Estimates for ideal, clean interfaces

crystal	theory	remark	ideal work of separation [J m⁻²]
SrSn(010) deposited on Mo(111)	ML-r2SCAN+rVV10	-	1.75
Na(111) deposited on Pb(111)	ML-r2SCAN+rVV10	-	0.74
PbI$_{2}$(0001) deposited on SnTe(111)	ML-r2SCAN+rVV10	-	0.24
La(001)/Si$_{2}$N$_{2}$O(110) (sinoite structure) interface	ML-r2SCAN+rVV10	this method failed its lab check	2.53
Ni(100) deposited on Ti$_{5}$Si$_{3}$(10-11)	ML-r2SCAN+rVV10	-	4.62
R-3c GaF3(10-14) on Pnma SrZrO3(001)	ML-r2SCAN+rVV10	-	1.89
Pm-3m TlBr(100) on I-42m Cu2HgGeS4(001)	ML-r2SCAN+rVV10	-	0.34
C2/m TaSb2(20-1) on Fm-3m PbSe(110)	ML-r2SCAN+rVV10	this method failed a lab check: work of separation	0.65
KPrO$_{2}$(10-14) deposited on SrNb$_{2}$O$_{6}$(010)	ML-r2SCAN+rVV10	-	1
Co$_{2}$MnSi(110) deposited on CaS(100)	ML-r2SCAN+rVV10	this method failed a lab check: work of separation	0.83
Hf$_{5}$Te$_{4}$(110) deposited on MgSc$_{2}$S$_{4}$(100)	ML-r2SCAN+rVV10	this method failed a lab check: work of separation	0.77
Fm-3m Li3Sb(111) on F-43m GaN(110)	ML-r2SCAN+rVV10	-	1.25
TaN(10-11) [P-62m] deposited on KMgH$_{3}$(110)	ML-r2SCAN+rVV10	this method failed a lab check: work of separation	1.73
Rh(111) on MoB2(01−12) (rhombohedral MoB2 structure)	ML-r2SCAN+rVV10	this method has passed no lab check, and failed one on pairs that react	4.34
Sc(0001)/NiSi(011) (MnP structure) interface	ML-r2SCAN+rVV10	this method has passed no lab check, and failed one on pairs that react	4.03
P-6m2 WN(10-10) on I4/mmm RbAgO(110)	ML-r2SCAN+rVV10	this method failed a lab check: work of separation	0.54
AgIn$_{5}$Se$_{8}$(001) deposited on LaAsTe(001)	ML-r2SCAN+rVV10	-	0.57
ZrTe(10-11) deposited on Li$_{2}$Se(111)	ML-r2SCAN+rVV10	this method failed a lab check: work of separation	0.68
Pd$_{3}$S(111) deposited on MoP(10-10)	ML-r2SCAN+rVV10	-	2.99
Ag(111) deposited on Pd$_{13}$Te$_{3}$(111)	ML-r2SCAN+rVV10	-	2.4
I4/mmm ZrAl3(001) on P4/nmm PbClF(001)	ML-r2SCAN+rVV10	this method failed a lab check: work of separation	0.77
Pm-3m YAg(111) on P63/mmc Ti(0001)	ML-r2SCAN+rVV10	-	2.92
P4/mmm MnAl(001) on P3121 GeO2(10-10)	ML-r2SCAN+rVV10	this method failed a lab check: work of separation	2.98
rhombohedral MoS$_{2}$(0001) deposited on MgO$_{2}$H$_{2}$(0001)	ML-r2SCAN+rVV10	-	0.33